Estimates for ideal, clean interfaces

When the Ti-terminated Ti2SnC (0001) (211 MAX structure)/Pb (111) interface is calculated with estimated r²SCAN+rVV10 (remark: this method has passed no lab check, and failed one on pairs that react), the interfacial cleavage energy is 2.62 J/m².

When Pm-3m LaAlO3(110) on R-3m Bi2Se3(0001) is calculated with estimated r²SCAN+rVV10, the work of separation (WoS) is 0.32 J/m².

We ran estimated r²SCAN+rVV10 on a Ni3Sn4 (001) (C2/m)/HfN (100) (Fm-3m) stack and found that its work of separation (WoS) is 2.06 J/m².

We ran estimated r²SCAN+rVV10 on a V (100) (Im-3m)/ZrAl3 (001) (I4/mmm) stack and found that its work of separation (WoS) is 3.69 J/m².

We ran estimated r²SCAN+rVV10 on a La (0001) (P6_3/mmc)/WC (11-20) (P-6m2) stack and found that its work of separation (WoS) is 3.34 J/m².

When a BP (110) (F-43m)/RbO (011) (Immm) stack is calculated with estimated r²SCAN+rVV10, the work of separation (WoS) is 0.53 J/m².

We ran estimated r²SCAN+rVV10 on a V (100) (Im-3m)/In4Sn3O12 (001) (P-1) stack (remark: this method failed a lab check: work of separation) and found that its work of separation (WoS) is 3.9 J/m².

We ran estimated r²SCAN+rVV10 on Pm-3m SrMg(111) on Fm-3m SrF2(110) (remark: this method failed a lab check: work of separation) and found that its work of separation (WoS) is 0.6 J/m².

When Sc(0001) on Ga-ended Ti2GaC(0001) (211 MAX structure) is calculated with estimated r²SCAN+rVV10 (remark: this method has passed no lab check, and failed one on pairs that react), the interfacial cleavage energy is 3.41 J/m².

We ran estimated r²SCAN+rVV10 on a LaMg (100) (Pm-3m)/SrSe (100) (Fm-3m) stack (remark: this method failed a lab check: work of separation) and found that its work of separation (WoS) is 0.64 J/m².

We ran estimated r²SCAN+rVV10 on a GaN (110) (F-43m)/KAuO2 (011) (Pmmm) stack and found that its work of separation (WoS) is 1 J/m².

We ran estimated r²SCAN+rVV10 on Fm-3m NiSi2(110) on Fm-3m NaI(110) (remark: this method failed a lab check: work of separation) and found that its work of separation (WoS) is 0.33 J/m².

We ran estimated r²SCAN+rVV10 on a Mg (10-11) (P6_3/mmc)/SrMg (110) (Pm-3m) stack and found that its work of separation (WoS) is 1.24 J/m².

We ran estimated r²SCAN+rVV10 on a TiSb2 (101) (I4/mcm)/Pd2Si (10-10) (P-62m) stack and found that its work of separation (WoS) is 2.22 J/m².

When a TaMoN (001) (P4/nmm)/NaBr (100) (Fm-3m) stack is calculated with estimated r²SCAN+rVV10 (remark: this method failed a lab check: work of separation), the work of separation (WoS) is 0.61 J/m².

When a TiH2 (101) (I4/mmm)/CoSi (111) (P2_13) stack is calculated with estimated r²SCAN+rVV10, the work of separation (WoS) is 3.29 J/m².

When a Ru (0001) (P6_3/mmc)/ScN (100) (Fm-3m) stack is calculated with estimated r²SCAN+rVV10 (remark: this method failed a lab check: work of separation), the work of separation (WoS) is 2.17 J/m².

We ran estimated r²SCAN+rVV10 on I-42d CuAlTe2(001) on Fm-3m PbF2(110) and found that its work of separation (WoS) is 0.32 J/m².

We ran estimated r²SCAN+rVV10 on a Ta5Si3 (110) (I4/mcm)/ScSe (100) (Fm-3m) stack and found that its work of separation (WoS) is 2 J/m².

We ran estimated r²SCAN+rVV10 on a RbLaSe2 (0001) (R-3m)/CaSb2O6 (10-12) (P-31m) stack and found that its work of separation (WoS) is 0.47 J/m².

When a Fe3Al (100) (Fm-3m)/La (100) (Fm-3m) stack is calculated with estimated r²SCAN+rVV10, the work of separation (WoS) is 2.76 J/m².

We ran estimated r²SCAN+rVV10 on Pm-3m SrMg(100) on Cmme Pb2OClF(010) (remark: this method failed a lab check: work of separation) and found that its work of separation (WoS) is 0.75 J/m².

We ran estimated r²SCAN+rVV10 on a Ni3Si (100) (Pm-3m)/TmOI (001) (P4/nmm) stack (remark: this method failed a lab check: work of separation) and found that its work of separation (WoS) is 0.96 J/m².

When a SrRuO3 (010) (Pnma)/Ac (100) (Fm-3m) stack is calculated with estimated r²SCAN+rVV10, the work of separation (WoS) is 4.99 J/m².

When a CaF2 (110) (Fm-3m)/NaInS2 (10-14) (R-3m) stack is calculated with estimated r²SCAN+rVV10, the work of separation (WoS) is 0.71 J/m².

When a CuI (100) (F-43m)/GaSb (100) (F-43m) stack is calculated with estimated r²SCAN+rVV10, the work of separation (WoS) is 0.68 J/m².

We ran estimated r²SCAN+rVV10 on an YCu5 (10-10) (P6/mmm)/AgYTe2 (100) (P-42_1m) stack (remark: this method failed a lab check: work of separation) and found that its work of separation (WoS) is 1.55 J/m².

We ran estimated r²SCAN+rVV10 on a V8N (100) (P4_2/mnm)/Ag2SeO4 (011) (Fddd) stack (remark: this method failed a lab check: work of separation) and found that its work of separation (WoS) is 4.63 J/m².

We ran estimated r²SCAN+rVV10 on the LaAlO3 (10−10) (rhombohedral perovskite structure)/V (110) interface (remark: this method failed a lab check: a work of adhesion's change between two substrates) and found that its interfacial cleavage energy is 2.01 J/m².

When Fm-3m Yb(111) on R-3m YOF(01-12) is calculated with estimated r²SCAN+rVV10 (remark: this method failed a lab check: work of separation), the work of separation (WoS) is 1.19 J/m².

When Pm-3m Ca3BiN(100) on Fm-3m KCl(100) is calculated with estimated r²SCAN+rVV10, the work of separation (WoS) is 0.4 J/m².

We ran estimated r²SCAN+rVV10 on a Pt3Si (110) (C2/m)/CuAu (101) (P4/mmm) stack and found that its work of separation (WoS) is 3.03 J/m².